Machine-learning estimates, not calculations

| Formula | Symmetry | Case | Functional | Remark | Result |
|---|---|---|---|---|---|
| monoclinic HfO2 | - | extra O atom between lattice sites paired with interstitial Cu at nearest-neighbour distance | ML-HSE06 | - | binding energy (Fermi level at the host's own trapped hole's level) -1.27 eV |
| Al2O3 | R-3c | Cr in interstitial configuration with charge +2, corundum | ML-predicted r2SCAN | - | energy barrier for diffusion (excluding formation) 3.8 eV |
| Si2N2O | Cmc21 | complex of Ge at a Si site and S on the N site | surrogate HSE06 | - | complex binding energy for total charge +1 0.15 eV |
| wurtzite GaN | P63mc | one La atom in place of a host Ga atom adjacent to In at a site normally held by Ga | surrogate HSE06 | - | binding energy, neutral complex from neutral partners -0.04 eV |
| monoclinic ZrO2 | - | substitutional Mg on the Zr site and Be at an interstitial site side by side | ML-predicted HSE06 | shallow levels aren't counted | 0/-2 thermodynamic level (from VBM) 4.85 eV |
| bixbyite Y2O3 | - | P_O substitutional defect directly beside a vacancy left by a missing O atom | ML-HSE06 | shallow levels aren't counted | ε(0/-1) above the valence band maximum 4.61 eV |
| α-Ge | - | Mo at a site normally held by Ge and substitutional In on the Ge site on neighbouring sites | ML-predicted HSE06 | - | neutral-state association energy 1.1 eV |
| zinc-blende ZnS | F-43m | substitutional Ga on the Zn sublattice beside substitutional Cd on the Zn sublattice | ML-estimated HSE06 | - | Fermi-level-dependent binding energy at the conduction band's bottom 0.1 eV |
| wurtzite BeO | - | F on O's site next to Lu on Be's site | surrogate HSE06 | - | pair binding energy at total charge +2 -0.41 eV |
| h-BN | - | Ni interstitial beside Ag substituting for B | surrogate HSE06 | - | neutral complex dissociation energy 4.11 eV |
| bixbyite In2O3 | Ia-3 | substitutional As on the In site immediately neighbouring a vacancy on the In sublattice | ML-predicted HSE06 | shallow levels aren't counted | thermodynamic charge transition level (+2/+1) from the valence band 1.54 eV |
| beta-Ga2O3 | - | O at an interstitial site as a nearest neighbour of a single Zn atom replacing Ga | estimated HSE06 | - | binding energy in the neutral charge state 1.29 eV |
| 4H-SiC | P63mc | bismuth replacing a carbon atom beside bismuth on the carbon site | estimated HSE06 | - | energy lowering upon pairing, Bi_C(+1) + Bi_C(+1) → Bi_C–Bi_C(+2) -0.4 eV |
| zinc-blende GaAs | F-43m | first-neighbour pair formed by substitutional Se on the As site and the Nb_Ga substitutional defect | ML-estimated HSE06 | - | binding energy of the +2 complex -0.23 eV |
| zinc-blende SiGe | - | interstitial Be next to interstitial Cu, an ordered alloy | ML-estimated HSE06 | shallow levels aren't counted | +1/-1 ionization level above the VBM 0.99 eV |
| tetragonal GeO2 | - | Y_Ge substitution next to interstitial H | ML-estimated HSE06 | - | pair binding energy for a Fermi level at the conduction band's bottom 0.76 eV |